Calculated results with some random noise added

crystal & symmetry & system & functional & remark & result \\
\hline
CaF$_{2}$ & Fm$\bar{3}$m & migration of the $\mathrm{In_{Ca}}$–$\mathrm{Va_{Ca}}$ pair, fluorite-type, -1 charge state & approximate HSE06 & - & 3D migration barrier 2.21 eV \\
SiC & F$\bar{4}$3m & antimony diffusing interstitially, 3C, +3 charge state & approximate r2SCAN & r2SCAN's barrier changed by -0.59 eV from the smaller supercell to the larger, so it may not be converged in the cell's size; In r2SCAN a form with the displaced host atom further from the guest, or the host further rearranged, lies up to 0.5 eV below the lowest compact form & 3D migration barrier 2.95 eV \\
Ge & Fd-3m & In migration by the vacancy mechanism, diamond-cubic, on Ge's site, paired with a vacancy of Ge, charge -1 & approximate r2SCAN & At the lowest form or the saddle a carrier is only weakly bound, and spreads over much of the supercell & 3D migration barrier 1.47 eV \\
YOF & R$\bar{3}$m & tin diffusing interstitially, rhombohedral, +4 charge state & approximate HSE06 & The r2SCAN search in the smaller supercell gave a path whose top lies 0.7 eV above this path's highest saddle in that same cell; In r2SCAN a form with the displaced host atom further from the guest, or the host further rearranged, lies up to 0.1 eV below the lowest compact form; In r2SCAN the search met a form with two or more host atoms on other elements' sites, 3.7 eV under the path's top; The r2SCAN search in 96 sites also met a path whose top is at only about 2.3 eV; The lowest form's or the saddle's largest moves, in the smaller cell and then in HSE06, add up to over 0.8 Å, so HSE06's value is less sure & migration barrier in the (0 0 1) plane 3.14 eV \\